- Ir (Fm-3m), dilute Ni solute: ML-r²SCAN solution energy relative to the elemental solute 0.22 eV
- aluminum (P63/mmc, No. 194), dilute Cu dopant: ML-r²SCAN solution energy relative to the elemental solute -0.01 eV